Estimated by a model fitted to DFT

| Compound | Case | Method | Result |
|---|---|---|---|
| monoclinic HfO2 | lanthanum in place of one hafnium atom paired with a chromium interstitial | ML-HSE06 | binding energy for all-neutral constituents 3.61 eV |
| α-Al2O3 | Ca_Al-O_i complex | estimated HSE06 | binding energy for Ca_Al(-1) + O_i(0) → Ca_Al–O_i(-1) 0.65 eV |